In place of calculations or measurements, all entries below give a machine-learned model's estimate of what the named method would yield. Some random noise has been added.

Next is the boron–strontium complex (BSi–SrGe) in zinc-blende Si0.5Ge0.5 (modeled as an ordered alloy), where estimated hybrid DFT (HSE06) puts the Eb (neutral pair from neutral constituents, positive means attraction) at 0.9 eV.
Applied to a defect pair of Cr substituting for Si and interstitial F (Cr_{Si}–F_{i}) in zinc-blende GeSi (atomically ordered alloy), estimated hybrid DFT (HSE06) gives the complex binding energy (> 0 is attractive) for neutral defects as 1.7 eV.
With the estimated hybrid DFT (HSE06) functional, the trap binding energy (last interstitial only, all species neutral, positive if trapped) for an extra Mo atom between lattice sites held at a vacancy decorated with one B on adjacent substitutional sites in elemental silicon works out to 3.75 eV.
We consider Sn on Ge's site next to Y on Ge's site in zinc-blende SiGe (F-43m, an ordered alloy), for which the estimated hybrid DFT (HSE06) complex binding energy (neutral defects, energy cost of separating the pair) is -0.03 eV.
Using estimated hybrid DFT (HSE06), we find that the capture energy (drop in energy on adding one neutral interstitial to the neutral cluster) for an extra Al atom between lattice sites added to a cluster of two Be substituted next to a vacancy in elemental silicon is 4.09 eV.
The association energy (positive if bound) for neutral pair from neutral constituents that estimated hybrid DFT (HSE06) assigns to a Zn–La defect pair (Zn_Ge–La_Ge) in diamond-cubic Ge (#227) is about 1.3 eV.
The estimated hybrid DFT (HSE06) interstitial trapping energy (energy before capture minus energy after, neutral charge states throughout) for the complex formed when the Li interstitial joins a monovacancy with one C substituted in its first shell in diamond-cubic Ge (Fd-3m) is 2.3 eV.
Density functional theory with estimated hybrid DFT (HSE06) puts the pairing energy for neutral defects (positive = bound) for the complex formed by an In substitutional on Ge and a Be substitutional on Si (In_Ge–Be_Si) in zinc-blende SiGe (chemically ordered alloy) at about 0.64 eV.
Within the estimated hybrid DFT (HSE06) approximation, the interstitial detachment energy (cost of moving the added interstitial far from the cluster, all species neutral) for a single C2V defect in silicon after capturing Hf at an interstitial site takes the value about 5.44 eV.
For a vacancy whose nearest neighbours include two In in diamond cubic Si (Fd-3m), the total complex binding energy (summed formation energies of the neutral constituents minus that of the neutral cluster) at the estimated hybrid DFT (HSE06) level of theory is 3.13 eV.
Method: estimated hybrid DFT (HSE06); property: pair binding energy (neutral pair from neutral constituents, positive = bound); structure: an antimony–sodium defect pair (SbGe–NaSi) in zinc blende SiGe (an ordered alloy); value: 1.5 eV.
As for chlorine at a substitutional site next to hafnium in an interstitial position in α-Ge, the association energy for neutral pair from neutral constituents (energy released on pairing) with estimated hybrid DFT (HSE06) comes out at 2.4 eV.
Turning to a pair made of a rhenium atom occupying a germanium lattice site and a cobalt atom occupying a germanium lattice site in zinc-blende Si0.5Ge0.5 (ordered arrangement of the alloy atoms), the estimated hybrid DFT (HSE06) complex binding energy (energy cost of separating the pair) for neutral pair from neutral constituents amounts to 0.4 eV.
Next is a pair made of Si-site C and Si-site Zn (C_Si–Zn_Si) in zinc-blende SiGe (F4̄3m, an ordered alloy), where estimated hybrid DFT (HSE06) puts the binding energy of the complex (energy cost of separating the pair) for neutral pair from neutral constituents at about 0.14 eV.
Question: For a Nb-on-Si substitution adjacent to a Zn-on-Si substitution in zinc-blende Si0.5Ge0.5 (an ordered alloy), what is the pair binding energy for neutral defects (energy cost of separating the pair) in estimated hybrid DFT (HSE06)? Answer: 1.21 eV.
Property: binding energy (positive if they attract) (between neutral defects); system: substitutional La on the Ge site complexed with substitutional Li on the Ge site in zinc blende SiGe (No. 216, modeled as an ordered alloy); estimated hybrid DFT (HSE06) value: 1.9 eV.
In the estimated hybrid DFT (HSE06) description of the Be_{Si}-Na_{Si} associate in elemental silicon, the binding energy (positive if they attract) (between neutral defects) is about 1.9 eV.
Estimated hybrid DFT (HSE06) binding energy of the complex for neutral pair from neutral constituents (positive if bound) for an Al–F defect pair (Al_Ge–F_Ge) in zinc-blende Si0.5Ge0.5 (chemically ordered alloy): 0.9 eV.
